Estimates from a network trained on simulations for possibly hypothetical materials

Q: What does ML-r2SCAN with hybrid band edges give for amorphous Zr₀.₉Hf₀.₁O₂/germanium (remark: a learned potential made the glass; this method failed a lab check)?
A: The CBO (Zr₀.₉Hf₀.₁O₂ relative to Ge) is 2.14 eV.

Q: What does ML-DFT (r2SCAN) give for Mg₅In₃ (space group Fmmm, #69)?
A: The formation energy from the elements is -0.10 eV/atom.